# Neural-network predictions for possibly hypothetical materials

ML-r²SCAN run on ZrAuZn4 (P6/mmm) finished: room-temperature resistivity = 24.3 μΩ·cm
ML-HSE06+SOC run on AlGaP (Al fraction 0.625)/In0.125Ga0.875As0.125Sb0.875 on GaAs(001) (remark: this method failed a lab check) finished: conduction-band edge of In0.125Ga0.875As0.125Sb0.875 above that of Al0.625Ga0.375P = 0.21 eV
ML-r2SCAN+rVV10 run on Ti(0001) on MgAl2O4(001) (spinel structure) (remark: this method failed a lab check) finished: separation work = 1.48 J/m^2
ML-r2SCAN+rVV10 run on Ge(100) [Fd-3m] covered by ScN(100) [Fm-3m], fit 2 (remark: this method failed a lab check) finished: ideal work of separation (W_sep) = 1.01 J/m^2
ML-HSE06+SOC run on In0.625Ga0.375Sb/In0.4375Al0.5625Sb on GaSb(001) (remark: this method failed a lab check) finished: conduction-band edge of In0.4375Al0.5625Sb above that of In0.625Ga0.375Sb = 0.60 eV
ML-r²SCAN run on FeTi2O2(AsO4)2 (P21/c), at 300 K finished: monoisotopic lattice thermal conductivity = 3.7 W m⁻¹ K⁻¹
ML-r²SCAN run on hexagonal Ga3Hf3Rh2 (P-62m) finished: plasma frequency = 3.79 eV
ML-r²SCAN run on Mn3Nb14V7Si15 (P1) finished: bulk modulus K = 188 GPa
ML-r2SCAN+rVV10 run on amorphous 73.9Ta2O5-17.4TiO2-8.7SiO2 (mol%) (remark: a learned potential made the glass) finished: energy of formation = -3.05 eV per atom
ML-HSE06+SOC run on In0.125Al0.4375Ga0.4375As/AlAs0.8125P0.1875 on AlAs(001) (remark: this method failed a lab check) finished: conduction-band edge of AlAs0.8125P0.1875 above that of In0.125Al0.4375Ga0.4375As = -0.25 eV
ML-HSE06+SOC run on In0.4375Al0.5625As0.5Sb0.5/InAs on In0.125Al0.875Sb(001) (remark: this method failed a lab check) finished: valence-band edge of In0.4375Al0.5625As0.5Sb0.5 above that of InAs = 0.08 eV
ML-HSE run on cubic cadmium(II) selenide (CdSe) (F-43m), In_Cd (remark: further charges may be stable) finished: (0/+) CTL above the VBM = 1.50 eV
ML-HSE run on orthorhombic lanthanum orthotantalate (LaTaO4) (Pca21), H_i (remark: further charges may be stable) finished: (0/+) CTL above the VBM = 4.17 eV
ML-r2SCAN+rVV10 run on TiNbTe4 in bilayer form (remark: this method failed a lab check) finished: work of adhesion (W_ad) = 0.371 J/m^2
ML-r²SCAN run on a-Nb36H30Si34 (ρ = 2.100 g/cm³) (remark: a learned potential made the glass) finished: ε_s = 16.2
ML-r²SCAN run on orthorhombic NiSrZn (Pnma), V_Ni^{×}, μ_Ni at the Ni-rich limit finished: energy of formation = 0.32 eV
ML-r²SCAN run on orthorhombic Fe5Rh6Sn (Immm) finished: plasma frequency = 4.23 eV
ML-r²SCAN run on amorphous SiO2/HfO2 gate stack with 75% La–25% Eu oxide dipole layer (remark: a learned potential made the glass; this method failed a lab check; the HfO2 is largely crystalline) finished: Vth change = -0.597 V
ML-r2SCAN with HSE06's shift run on amorphous 70.1HfO2-29.9Al2O3 (mol%) (remark: a learned potential made the glass; this method failed a lab check) finished: predicted Tauc bandgap E_g = 5.71 eV
ML-r2SCAN+rVV10 run on monoclinic AlBaBi2 (C2/c) finished: plasma frequency = 2.92 eV
ML-r2SCAN+rVV10 run on VTe2 contact to monolayer HfSe2 finished: work of separation without relaxation = 0.27 J/m^2
ML-r2SCAN+U run on orthorhombic Cs2GeNiO4 (Pca21), V_O^{×}, μ_O at the O-rich limit finished: energy of formation = 3.53 eV
ML-DD-RSH-CAM run on rhombohedral gallium monotelluride (GaTe) (R3m), Mn_Te (remark: further charges may be stable) finished: (0/+) CTL above the VBM = 0.01 eV
ML-r²SCAN run on C16H12O2S2 (P-1) finished: static dielectric constant ε_0 = 4.11
ML-HSE run on monoclinic molybdic anhydride (MoO3) (P21/m), H_i (remark: further charges may be stable) finished: (-/0) CTL above the VBM = 3.30 eV
ML-r²SCAN run on largely disordered PbTa–a-HfSiO4 interface, with 2 interfacial O atoms per nm² (remark: a learned potential made the glass; this method failed a lab check) finished: Φ_m,eff = 4.42 eV
ML-GGA-PBEsol run on rhombohedral Mo2V3 (R-3m) finished: shear modulus = 65 GPa
ML-HSE run on triclinic Ag10Au5S12Tl9 (P1), V_Au (remark: further charges may be stable) finished: (-/0) CTL above the VBM = 0.09 eV
ML-r²SCAN run on Sr2Fe(PO4)2 (P21/c), (100) surface finished: valence band maximum below the vacuum level = 3.33 eV
ML-r2SCAN+rVV10 with HSE06 band edges run on Ga(001) [Cmce]/BAs(110) [F-43m] interface (remark: this method failed a lab check) finished: Φ_Bn = 1.53 eV
ML-r2SCAN with HSE06 band edges run on monoclinic O4WZn2 (C2/c), Li_Zn, growth conditions most conducive to defect formation (remark: further charges may be stable) finished: formation energy for E_F in the middle of the band gap = 0.80 eV
ML-r²SCAN run on (001) orthorhombic Al2Ca2CuPd7 surface (Pmmm) finished: surface energy σ = 1.30 J/m^2